Within ML-r2SCAN+rVV10 with HSE06 band edges, monolayer GeS on Ag(110) (remark: this method failed a lab check) is found to have an n-type Schottky barrier of 0.79 eV.

Within ML-r2SCAN+rVV10 with HSE06 band edges, monolayer MoS2 on TiS2 (remark: this method failed a lab check) is found to have an n-type Schottky barrier of 1.61 eV.

Within ML-r2SCAN+rVV10 with HSE06 band edges, the Bi(0001)/1L-GeSe contact (remark: this method failed a lab check) is found to have an n-type Schottky barrier of 0.96 eV.

Within ML-r2SCAN+rVV10 with HSE06 band edges, monolayer HfSe2 on Ir(100) (remark: this method failed a lab check) is found to have an n-type Schottky barrier of 0.46 eV.

monolayer BiOCl on VTe2 was studied in ML-r2SCAN+rVV10 with HSE06 band edges (remark: this method failed a lab check), where its n-type Schottky barrier equals 0.18 eV.

Within ML-r2SCAN+rVV10 with HSE06 band edges, the Pt(100)/1L-PtTe2 contact (remark: this method failed a lab check) is found to have an n-type Schottky barrier of 1.00 eV.

monolayer α-In2Se3 (octahedral In down) on NbN(100) was studied in ML-r2SCAN+rVV10 with HSE06 band edges (remark: this method failed a lab check), where its n-type Schottky barrier equals -0.41 eV.

the As(0001)/1L-GaS contact was studied in ML-r2SCAN+rVV10 with HSE06 band edges (remark: this method failed a lab check), where its n-type Schottky barrier equals 0.76 eV.